Estimates from a network trained on simulations for materials that may not exist (not calculations):

With ML-DFT-r2SCAN, we obtain for tetragonal Sb5SnTe4 (I4/m) a G-modulus of 16.4 GPa. With ML-r²SCAN+rVV10, we obtain for monoclinic C7H6O3S (P2_1/c) a G-modulus of 6.1 GPa.